Approximate values: calculated results with some random noise added.

In approximate HSE06, the pairing energy (positive = bound) for n-type limit, EF = Ec associated with a phosphorus–boron defect pair (P_Si–B_Si) in tetragonal hafnium silicate (HfSiO4) (I4_1/amd) (remark: some electrons of B_Si–P_Si(-4) may be the host's own; B_Si–P_Si(-4) may not be converged; some electrons of P_Si(-5) may be the host's own; P_Si(-5) may not be converged) is -1.18 eV.
The approximate r2SCAN+rVV10 with HSE06 band edges prediction for the valence band step from PtS2 to PbI2 of a bilayer with PtS2 on top of PbI2 (remark: this method failed a lab check: barrier for holes) is -0.42 eV.
With exchange and correlation described by approximate r2SCAN, the interface segregation energy E_seg with respect to bulk Ge for the GaAs/Ge(001) interface containing O interstitials (0.78×10¹⁴ per cm²) (remark: a nearly equal site gives another shift) is -0.04 eV.
Based on approximate r2SCAN+rVV10, the work of separation without relaxation for monolayer PbI2 on HfTe2 is estimated at 0.24 J/m².
For the minimum energy found with respect to the nearest pair for charge 0 and defect–defect distance 4.31 Å for a gallium–fluorine defect pair (Ga_Zr–F_O) in monoclinic zirconia (P2_1/c), the approximate r2SCAN value is 0.43 eV.
